Surrogate-model predictions

Task: estimate the estimated HSE result for Nb on Al's site next to interstitial vanadium (V, which isn't a vacancy) in α-Al2O3 (space group R-3c).
Answer: binding energy for Nb_{Al}′ + vanadium_{i}′ ⇌ (Nb_{Al}-vanadium_{i})′′ (positive if bound) 1.98 eV

Task: estimate the ML-HSE result for the Hf-vacancy pair (Hf_{In}–V_{In}) in cubic In2O3.
Answer: binding energy for Hf_{In}^{•} + V_{In}^{•} ⇌ (Hf_{In}-V_{In})^{••} (positive if bound) 0.15 eV

Q: What does surrogate HSE give for the Mg-Se pair (Mg_{Y}–Se_{O}) in bixbyite Y2O3?
A: The binding energy for Mg_{Y}′ + Se_{O}^{••} ⇌ (Mg_{Y}-Se_{O})^{•} (positive if bound) is 1.81 eV.

Task: estimate the ML-predicted HSE result for the Mg-Zn pair (Mg_{La}–Zn_{La}) in hexagonal La2O3 (space group P-3m1, #164) (remark: shallow levels aren't counted).
Answer: transition level (−4/−2) above Ev 4.91 eV

Q: What does ML-HSE give for the Sn-Zr pair (Sn_{Al}–Zr_{Al}) in w-AlN (remark: shallow levels aren't counted)?
A: The transition level (0/+2) above Ev is 3.65 eV.

Q: What does ML-predicted r²SCAN give for O-vacancy-assisted migration of O-site As in zircon-type HfSiO4 (space group I4_1/amd, #141) (q=+1)?
A: The migration barrier is 2.85 eV.

Task: estimate the ML-estimated HSE result for the Be-F pair (Be_{Zr}–F_{i}) in monoclinic ZrO2.
Answer: binding energy for Fermi level in the middle of the gap (positive if bound) 0.07 eV

Task: estimate the ML-estimated HSE result for Ag on Si's site next to interstitial K in α-quartz SiO2 (space group P3221).
Answer: binding energy for Ag_{Si}′′′ + K_{i}^{•} ⇌ (Ag_{Si}-K_{i})′′ (positive if bound) 3.17 eV

Task: estimate the surrogate HSE result for the Te-Zr pair (Te_{O}–Zr_{Sn}) in rutile SnO2 (remark: shallow levels aren't counted).
Answer: transition level (+2/+4) below Ec 2.09 eV

Task: estimate the ML-estimated HSE result for the S-Sb pair (S_{N}–Sb_{Ga}) in hexagonal GaN (remark: shallow levels aren't counted).
Answer: triple donor level (+2/+3) above Ev 2.76 eV

Q: What does ML-HSE give for C on In's site next to interstitial Fe in zinc-blende InP (space group F-43m)?
A: The binding energy for neutral defects (positive if bound) is 0.99 eV.

Q: What does ML-predicted r²SCAN give for Si-vacancy-assisted migration of Si-site La in fluorite-type NiSi2 (space group Fm-3m, #225)?
A: The migration barrier is 2.29 eV.

Q: What does ML-estimated HSE give for the Cl-Sb pair (Cl_{Si}–Sb_{Si}) in 4H-SiC (remark: shallow levels aren't counted)?
A: The double donor level (+1/+2) below Ec is 1.35 eV.

Q: What does ML-estimated HSE give for the Ba-S pair (Ba_{Ga}–S_{As}) in zinc-blende GaAs (remark: shallow levels aren't counted)?
A: The donor level (0/+1) above Ev is 0.06 eV.

Q: What does ML-HSE give for the Ge-Mn pair (Ge_{Zn}–Mn_{i}) in zinc-blende ZnS?
A: The binding energy for Ge_{Zn}^{×} + Mn_{i}′ ⇌ (Ge_{Zn}-Mn_{i})′ (positive if bound) is 0.62 eV.

Q: What does surrogate HSE give for the Li-Be pair (Li_{Al}–Be_{i}) in rhombohedral LaAlO3?
A: The binding energy for neutral defects (positive if bound) is 9.15 eV.